Output of a DFT surrogate for materials that may not exist:

When Sb(0001) deposited on Li$_2$SiO$_3$(100) (lithium metasilicate structure) is calculated with ML-r2SCAN+rVV10 with HSE06 band edges, the electron barrier height is 4.39 eV.
We ran ML-r2SCAN+rVV10 with HSE06 band edges on CuZn(110) on GeO2(0001) (quartz structure) and found that its electron barrier height is 0.50 eV.
We ran ML-r2SCAN+rVV10 with HSE06 band edges on Pd(111) deposited on ZnO(11−20) (wurtzite structure) and found that its electron barrier height is 0.57 eV.
When Ag(111) on YTaO4(010) (M′-fergusonite structure) is calculated with ML-r2SCAN+rVV10 with HSE06 band edges, the electron barrier height is 1.19 eV.
We ran ML-r2SCAN+rVV10 with HSE06 band edges on CuZn(110) on ScN(001) (rock salt structure) and found that its electron barrier height is -0.10 eV.
We ran ML-r2SCAN+rVV10 with HSE06 band edges on Ta(110) deposited on Zr-terminated CaZrO$_3$(010) (orthorhombic perovskite structure) and found that its electron barrier height is 1.68 eV.
We ran ML-r2SCAN+rVV10 with HSE06 band edges on Cu(111) on CaZrO3(001) (orthorhombic perovskite structure) and found that its electron barrier height is 1.91 eV.
When CoAl(110) deposited on C(110) (diamond structure) is calculated with ML-r2SCAN+rVV10 with HSE06 band edges, the electron barrier height is 4.13 eV.
When V(110) deposited on CaWO$_4$(001) (scheelite structure) is calculated with ML-r2SCAN+rVV10 with HSE06 band edges, the electron barrier height is 1.13 eV.
We ran ML-r2SCAN+rVV10 with HSE06 band edges on Pd(001) deposited on MgF$_2$(101) (rutile structure) and found that its electron barrier height is 3.79 eV.
When TiN(001) on ScPO4(100) (zircon structure) is calculated with ML-r2SCAN+rVV10 with HSE06 band edges, the electron barrier height is 1.16 eV.
When Ni(111) deposited on Y$_2$SiO$_5$(−111) (X2 oxyorthosilicate structure) is calculated with ML-r2SCAN+rVV10 with HSE06 band edges, the electron barrier height is 3.06 eV.
When Zn(0001) deposited on BaWO$_4$(101) (scheelite structure) is calculated with ML-r2SCAN+rVV10 with HSE06 band edges, the electron barrier height is 2.54 eV.
We ran ML-r2SCAN+rVV10 with HSE06 band edges on Pb(111) deposited on ZnTiO$_3$(10−14) (ilmenite structure) and found that its electron barrier height is 0.94 eV.
We ran ML-r2SCAN+rVV10 with HSE06 band edges on Sn(100) deposited on GeO$_2$(110) (rutile structure) and found that its electron barrier height is 0.53 eV.
When CuZn(110) on ZnGa2O4(001) (spinel structure) is calculated with ML-r2SCAN+rVV10 with HSE06 band edges, the electron barrier height is 1.11 eV.
We ran ML-r2SCAN+rVV10 with HSE06 band edges on Re(0001) on PbWO4(001) (scheelite structure) and found that its electron barrier height is 1.53 eV.
We ran ML-r2SCAN+rVV10 with HSE06 band edges on Pb(001) deposited on BeO(10−10) (wurtzite structure) and found that its electron barrier height is 5.03 eV.
When Tl(0001) on Sn-ended CaSnO3(010) (orthorhombic perovskite structure) is calculated with ML-r2SCAN+rVV10 with HSE06 band edges, the electron barrier height is 1.14 eV.
When CoAl(110) deposited on Y$_2$O$_3$(110) (bixbyite structure) is calculated with ML-r2SCAN+rVV10 with HSE06 band edges, the electron barrier height is 2.26 eV.
We ran ML-r2SCAN+rVV10 with HSE06 band edges on Ag(111) deposited on Y$_2$O$_3$(110) (bixbyite structure) and found that its electron barrier height is 2.78 eV.
We ran ML-r2SCAN+rVV10 with HSE06 band edges on Bi(0001) deposited on ScPO$_4$(100) (zircon structure) and found that its electron barrier height is 1.91 eV.
When Pt(001) deposited on NaCl(001) (rock salt structure) is calculated with ML-r2SCAN+rVV10 with HSE06 band edges, the electron barrier height is 3.37 eV.
We ran ML-r2SCAN+rVV10 with HSE06 band edges on Pb(111) deposited on Sr-terminated SrZrO$_3$(101) (orthorhombic perovskite structure) and found that its electron barrier height is 2.16 eV.
When TiN(001) on LiGaO2(100) (β-NaFeO2 structure) is calculated with ML-r2SCAN+rVV10 with HSE06 band edges, the electron barrier height is 1.07 eV.
We ran ML-r2SCAN+rVV10 with HSE06 band edges on Pt(111) deposited on PbF$_2$(111) (fluorite structure) and found that its electron barrier height is 3.28 eV.
When Na(110) deposited on LaScO$_3$(010) (orthorhombic perovskite structure) is calculated with ML-r2SCAN+rVV10 with HSE06 band edges, the electron barrier height is 1.93 eV.
We ran ML-r2SCAN+rVV10 with HSE06 band edges on Ir(111) deposited on CaMoO$_4$(112) (scheelite structure) and found that its electron barrier height is 1.18 eV.
We ran ML-r2SCAN+rVV10 with HSE06 band edges on Bi(0001) on Si-ended La2SiO5(010) (X1 oxyorthosilicate structure) and found that its electron barrier height is 2.64 eV.
We ran ML-r2SCAN+rVV10 with HSE06 band edges on Tl(0001) deposited on SrO(110) (rock salt structure) and found that its electron barrier height is 1.55 eV.
When Al$_3$Sc(111) deposited on GeO$_2$(100) (rutile structure) is calculated with ML-r2SCAN+rVV10 with HSE06 band edges, the electron barrier height is -0.06 eV.
When Sb(0001) deposited on Li$_3$PO$_4$(010) (lithiophosphate structure) is calculated with ML-r2SCAN+rVV10 with HSE06 band edges, the electron barrier height is 5.03 eV.